# A fitted model's guesses for materials that may not exist (not first-principles results)

1. Au4Cu3La2 (Cmce, #64), (1 1 1) slab: an ML model of the study of adsorption in HSE06 (starting from r²SCAN's structures) adsorption energy of CO by HSE06 -0.97 eV